The numbers that follow are not calculations or measurements: all are machine-learned estimates of what the specified method would give. Some random noise has been added.

Estimated pair binding energy for neutral defects (energy cost of separating the pair) for a boron–silicon defect pair (B_{i}–Si_{Ge}) in germanium (Ge) (estimated HSE06): 0.0 eV.
Based on estimated r2SCAN, the bulk-to-interface segregation energy for boron on a host lattice site at the interface of V₃Ge (relaxed from COD 1538974) on Ge(110) (remark: an idealized interface) is estimated at -0.33 eV.
At the estimated r2SCAN level, the dopant segregation energy (best interface site relative to the semiconductor interior, negative if the interface is preferred) for a substitutional nitrogen atom at the SiGe(100) face beneath a layer of IrSi (remark: an idealized interface) is -1.3 eV.
The short answer is that the estimated HSE06 pair binding energy for neutral defects (positive if bound) for chromium on the tungsten site adjacent to a titanium interstitial defect (Cr_W–Ti_i) in 2H-WSe2 is 1.5 eV.
Method: estimated HSE06; property: neutral-interstitial binding energy; structure: the dopant-decorated vacancy In3V in diamond cubic Si with interstitial chromium attached; value: about 2.1 eV.
Method: estimated r2SCAN; property: segregation energy (best interface site versus semiconductor bulk, negative values favour pile-up); structure: the aluminum interstitial at the buried interface of V₃Ge (relaxed from COD 1538974)-covered Si(110) (remark: an idealized interface); value: -2.7 eV.
In estimated HSE06, the binding energy (positive if they attract) (between neutral defects) associated with the complex formed by substitutional Sr and an interstitial Zr atom in diamond cubic silicon (Fd3̄m, No. 227) is 2.6 eV.
Note that the estimated r2SCAN relaxed separation energy per unit area for a layer of Ga(010) on a substrate of TaB(111) with oxygen at an areal density of 8.0 nm^-2 sandwiched between them (remark: not checked against measurements) is 1.35 J/m².
Applied to the 1NN complex of an added lithium atom on top of the layer with an extra lithium atom on the monolayer in 1L-MoTe₂, estimated HSE06 gives the pair binding energy (neutral charge states, negative if unbound) as 1.24 eV.
The table lists the estimated r2SCAN interface segregation energy (lowest-energy interface site minus semiconductor bulk site) for W on Ge(111) with beryllium at a site normally held by Ge at the interface (remark: an idealized interface) as -0.8 eV.
For the hafnium–fluorine complex (Hf<sub>i</sub>–F<sub>Si</sub>) in diamond cubic elemental silicon (Fd-3m), estimated HSE06 gives the pair binding energy (neutral pair from neutral constituents, positive = bound) as about 3.08 eV.
